Surrogate-model predictions for possibly hypothetical materials (not calculations).

We ran ML-r2SCAN meta-GGA on a dilute Al solute in In (space group I4/mmm) and found that its solution enthalpy referenced to the pure solute element is 0.55 eV.
When RhAs2 (space group P2_1/c, #14) is calculated with ML-r2SCAN meta-GGA, the CBM effective mass is 0.67 m_0.
We ran ML-r²SCAN+rVV10 with HSE06 band edges on F-43m AlP(100) on Pnma CaSnO3(010) and found that its valence band lineup (AlP measured from CaSnO3) is 2.25 eV.
We ran ML-r2SCAN meta-GGA on V3Si on Ga2AsSb(001) and found that its interfacial energy per unit area (γ_int) is 0.98 J m-2.
When Ta2GaC(0001) on a CaZnF4(112) substrate is calculated with ML-r²SCAN+rVV10 (remark: this method failed a lab check), the separation work is 1.83 J m-2.
We ran ML-HSE06 + SOC on the GaAs0.8125Sb0.1875–In0.125Ga0.875As heterointerface, pseudomorphic on GaAs(001) (remark: this method failed a lab check) and found that its valence band lineup (GaAs0.8125Sb0.1875 measured from In0.125Ga0.875As) is 0.24 eV.
We ran ML-r2SCAN meta-GGA on Ba4CaB3Ti6 (space group Pm-3m) and found that its plasma energy is 1.93 eV.
When the (011) surface plane of RuCd2F6 (space group Pnnm, #58) is calculated with ML-r²SCAN+rVV10, the surface energy per unit area is 0.55 J m-2.
When the (20-1) surface plane of UBa2As3 (space group C2/m, #12) (from the bulk band edges) is calculated with ML-HSE06 hybrid DFT, the ionisation energy is 3.44 eV.
We ran ML-r²SCAN with hybrid band edges on amorphous Ba0.8Zr0.2O1.2 on monolayer MoS2 (remark: a learned potential made the glass; this method failed a lab check) and found that its electron injection barrier is 3.13 eV.
When Re(0001)/V-terminated SrVO3(001) is calculated with ML-r²SCAN+rVV10 (remark: this method failed a lab check), the ideal work of separation (W_sep) is 2.50 J m-2.
We ran ML-r²SCAN+rVV10 on the 1L MoSe2/In(101) interface and found that its unrelaxed work of adhesion is 0.44 J m-2.